Read every value below as a machine-learned estimate of what the stated method would give, not as a calculation or measurement. Some random noise has been added.

For the neutral-pair binding energy for GaP containing substitutional Cr on the Ga site and Al occupying one Ga site as nearest neighbours, the estimated HSE06 value is 0.8 eV.
When the F_O substitutional defect paired with Li at an interstitial site at nearest-neighbour distance in SiO2 is treated with estimated HSE06, the neutral binding energy (referenced to the two isolated neutral defects, positive if pairing is favoured) is about 0.14 eV.
We report the estimated HSE06 binding energy (separated minus paired, all defects neutral) for Sn occupying one Si site adjacent to the Co interstitial in ZrSiO4 as 1.2 eV.
For the C monovacancy with a single Nb atom replacing Si as its nearest neighbour in 4H-SiC, the estimated HSE06 binding energy (separated minus paired, all defects neutral) is about 2.52 eV.
In the case of a defect pair in HfSiO4 (I41/amd) with Pd on the Hf sublattice next to the Hf monovacancy, the neutral-pair binding energy (positive when the pair is more stable than its separate neutral parts) from estimated HSE06 is about 1.2 eV.
In the estimated HSE06 description of substitutional Mo on the Zn site and one Cd atom in place of a host Zn atom in adjacent positions in the zinc-blende ZnSe lattice, the pair stabilization energy (energy saved by combining two neutral defects into a neutral complex) is 0.8 eV.
As for Si on the P sublattice and one Ti atom in an interstitial position on neighbouring sites in GaP, the pairing energy (isolated neutral defects minus neutral pair, positive if bound) with estimated HSE06 comes out at 2.7 eV.
Based on estimated HSE06, the defect-pair binding energy (all species neutral, positive for attraction) for the nearest-neighbour configuration of a single Cl interstitial and W substituting for Zn in zinc-blende ZnSe is estimated at 3.2 eV.
Estimated association energy (energy released on pairing, with all species neutral) for a single Hf interstitial immediately neighbouring interstitial Sc in bulk hexagonal BN (estimated HSE06): 2.2 eV.
For reference, the estimated HSE06 pair binding energy (energy of the isolated neutral defects minus that of the neutral pair) for Sr on the Ga sublattice next to the C_Ga substitutional defect in Ga2O3 (C2/m) is 3.8 eV.
For the neutral-pair binding energy (positive when the pair is more stable than its separate neutral parts) for an interstitial Zn atom trapped at a vacancy on the Te sublattice in zinc-blende CdTe, the estimated HSE06 value is 1.66 eV.
The estimated HSE06 functional places the pairing energy (isolated neutral defects minus neutral pair, positive if bound) for the nearest-neighbour configuration of B at an interstitial site and O at an interstitial site in orthorhombic Si2N2O at 6.3 eV.
The predicted pairwise binding energy for the S_O substitutional defect and one Br atom in place of a host O atom side by side in Hf0.5Zr0.5O2 in hafnia's polar orthorhombic form, with Hf and Zr in alternate (001) planes (remark: all defects neutral), using estimated HSE06, is -0.45 eV.
Entry for C on the Ga sublattice and the W_Ga substitutional defect in adjacent positions in the zinc-blende GaAs lattice: estimated HSE06 pairing energy (isolated neutral defects minus neutral pair, positive if bound) = about 0.0 eV.
